Learned estimates of DFT results for materials that may not exist (not calculations):

Task: estimate the ML-r²SCAN result for tetragonal Fe₂MnCuN (iron manganese copper nitride) in P4/mmm.
Answer: ρ × λ (worst axis) 18.4 ×10⁻¹⁶ Ω m²

Task: estimate the ML-r2SCAN with spin–orbit coupling result for trigonal AcGaWS₆ (actinium gallium tungsten sulfide) in P3̄1c.
Answer: conduction-band spin splitting 0.0 meV

Task: estimate the ML-r2SCANh, of the electrons alone, at long wavelengths result for K2Li2Nb4Al2O15 in P-1.
Answer: refractive index (RI) 1.90

Task: estimate the ML-r²SCAN result for monoclinic Sc-Pd-Zn compound Sc₈Pd₂Zn in C2/m.
Answer: rms Fermi velocity ⟨v_F²⟩^(1/2) 1.73 ×10⁵ m/s

Q: What does ML-r2SCAN+U give for tetragonal Y₂Mo₄O₁₅ (yttrium molybdenum oxide) in I4/mmm?
A: The magnetic energy difference ΔE = E_other − E_FM (lowest-energy other order) is -1 meV per magnetic atom.

Q: What does ML-r²SCAN give for hexagonal FGaPd in P6̄2m?
A: The mean sound velocity v_m is 2.08 km s⁻¹.

Task: estimate the ML-r²SCAN result for tetragonal In₂Pt₆B (indium platinum boride) in P4/mmm.
Answer: reflectivity for light of wavelength 650 nm 64.2 %

Q: What does ML-r²SCAN give for hexagonal Sc-Ga-Al compound Sc₂GaAl₃ in P6₃/mmc?
A: The Poisson's ratio (μ) is 0.203.

Task: estimate the ML-r²SCAN result for hexagonal Sr₂CuAgP₂ (strontium copper silver phosphide) in P6̄m2.
Answer: stiffness coefficient c12 45 GPa

Task: estimate the ML-HSE06 result for triclinic ruthenium tetraphosphide (RuP₄) in P1̄.
Answer: birefringence 0.135

Q: What does ML-r²SCAN give for rhombohedral YCuLu₄S₈ (yttrium copper lutetium sulfide) in R3m?
A: The electron effective mass in the ab plane is 0.57 m_e.

Q: What does ML-r²SCAN give for hexagonal Li₂Ni₁₂P₇ (lithium nickel phosphide) in P6̄?
A: The rms Fermi velocity ⟨v_F²⟩^(1/2) is 2.40 ×10⁵ m/s.

Q: What does ML-r2SCAN+rVV10 give for triclinic F₁₂Ge₂Mn in P1̄?
A: The frequency of the uppermost LO branch as q → 0 is 776 1/cm.

Q: What does ML-r2SCAN+U shifted to the HSE06 gap give for cubic Fr₂CsFeF₆ (francium cesium iron fluoride) in Fm3̄m?
A: The absorption threshold for vertical transitions at α = 10 μm⁻¹ is 6.91 eV.

Task: estimate the ML-r2SCAN+rVV10 result for rhombohedral AgScO₂(011̄2) deposited on tetragonal MnAl(101).
Answer: shortest distance across the interface 1.81 Å

Task: estimate the ML-HSE06 with spin–orbit coupling result for the InAsP (6.25% P)/GaAsSb (68.75% Sb) interface (substrate: In₀.₈₇₅Al₀.₁₂₅As(110)).
Answer: predicted E_g(GaAs₀.₃₁₂₅Sb₀.₆₈₇₅) 0.418 eV